Crystal & Method & Remark & Work of separation [J/m²] \\
\hline
tetragonal W$_2$B(001) on top of cubic CdS(110) & ML-r2SCAN+rVV10 & this method failed a lab check & 2.4 \\
hexagonal Hf(0001) on top of NaCl-type PaAs(100) & ML-r2SCAN+rVV10 & this method failed a lab check & 2.9 \\
rhombohedral ZnTiO$_3$(0001) on top of hexagonal Li$_3$As(0001) & ML-r2SCAN+rVV10 & this method failed a lab check & 1.6 \\
R-3c InBO3(10-11) on Fm-3m LiI(100) & ML-r2SCAN+rVV10 & this method failed a lab check & 0.7 \\
Pm-3m TiTc(110) on P63/mmc MoS2(0001) & ML-r2SCAN+rVV10 & this method failed a lab check & 1.8 \\
cubic HfRu(110) on top of tetragonal Zn$_3$P$_2$(001) & ML-r2SCAN+rVV10 & this method failed a lab check & 2.5 \\
hexagonal TaSi$_2$(0001) on top of columbite-type MgNb$_2$O$_6$(100) & ML-r2SCAN+rVV10 & this method failed a lab check & 1.5 \\
orthorhombic Ag$_2$SiO$_3$(011) on top of cubic PbS(110) & ML-r2SCAN+rVV10 & this method failed a lab check & 1.3 \\
benitoite-type BaTiSi$_3$O$_9$(0001) on top of cubic AlP(111)A, coincidence cell 2 & ML-r2SCAN+rVV10 & this method failed a lab check & 2.2 \\
rhombohedral Al$_4$C$_3$(0001) on top of tetragonal HgCdTe$_2$(001) [zincblende (100)] & ML-r2SCAN+rVV10 & this method failed a lab check & 0.4 \\
tetragonal CuAu(001) on top of tetragonal SrGa$_4$(112) & ML-r2SCAN+rVV10 & this method failed a lab check & 2.6 \\
tetragonal Cu$_2$HgGeS$_4$(001) on top of tetragonal ThOS(001) & ML-r2SCAN+rVV10 & this method failed a lab check & 0.7 \\
rhombohedral RbHoO$_2$(10$\bar{1}$4) on top of monoclinic In$_2$Ge$_2$O$_7$(010) & ML-r2SCAN+rVV10 & this method failed a lab check & 1.5 \\
rhombohedral AlF$_3$(01$\bar{1}$2) on top of cubic Si(100) & ML-r2SCAN+rVV10 & this method failed a lab check & 0.7 \\
orthorhombic perovskite KNbO$_3$(100) on top of tetragonal LaOF(101) & ML-r2SCAN+rVV10 & this method failed a lab check & 0.7 \\
rhombohedral Bi$_4$Se$_3$(0001) on top of cubic CsPbF$_3$(100) & ML-r2SCAN+rVV10 & this method failed a lab check & 0.2 \\
orthorhombic SrZnO$_2$(001) on top of tetragonal Ag$_2$BaGeS$_4$(001) & ML-r2SCAN+rVV10 & this method failed a lab check & 0.9 \\
D8m W$_5$Si$_3$(110) on top of cubic TiC(100) & ML-r2SCAN+rVV10 & this method failed a lab check & 3.5 \\
P63cm GdInO3(11-20) on Fd-3m YNi2(111) & ML-r2SCAN+rVV10 & this method failed a lab check & 3.2 \\
cubic ZnGa$_2$O$_4$(110) on top of orthorhombic Sr$_3$P$_4$(010) & ML-r2SCAN+rVV10 & this method failed a lab check & 1.4 \\
R-3c Al2O3(0001) on Fd-3m Si(110), fit 3 & ML-r2SCAN+rVV10 & this method failed a lab check & 1.1 \\
C2/m Lu2Si2O7(010) on Aem2 Bi2TeO5(100) & ML-r2SCAN+rVV10 & this method failed a lab check & 1.2 \\
bct In(110) on top of fcc Cu(110), coincidence cell 3 & ML-r2SCAN+rVV10 & this method failed a lab check & 2.3 \\
trigonal MgCl$_2$(0001) on top of TiO$_2$(110) (P4$_2$/mnm), coincidence cell 2 & ML-r2SCAN+rVV10 & this method failed a lab check & 0.2 \\
ζ-Fe2N-type W$_2$C(010) on top of monoclinic Ag$_2$ZnSiO$_4$(010) & ML-r2SCAN+rVV10 & this method failed a lab check & 2.9 \\
hexagonal BN(0001) on top of hexagonal Ba$_4$Ta$_2$O$_9$(0001) & ML-r2SCAN+rVV10 & this method failed a lab check & 0.3 \\
cubic LaPt$_2$(110) on top of palmierite-type Sr$_3$V$_2$O$_8$(0001) & ML-r2SCAN+rVV10 & this method failed a lab check & 1.5 \\
cubic CdS(100) on top of cubic Ge(111) & ML-r2SCAN+rVV10 & this method failed a lab check & 1.5 \\
tetragonal Nb$_3$Si(110) on top of tetragonal PdHg(101) & ML-r2SCAN+rVV10 & this method failed a lab check & 3.2 \\
cubic Fe$_4$N(111) on top of cubic ZnTe(110) & ML-r2SCAN+rVV10 & this method failed a lab check & 1.7 \\
Fe2P-type Pd$_2$Si(10$\bar{1}$0) on top of tetragonal BaTe$_2$(112) & ML-r2SCAN+rVV10 & this method failed a lab check & 1.4 \\
tetragonal PdHg(111) on top of tetragonal SrAu$_2$O$_4$(100) & ML-r2SCAN+rVV10 & this method failed a lab check & 1.9 \\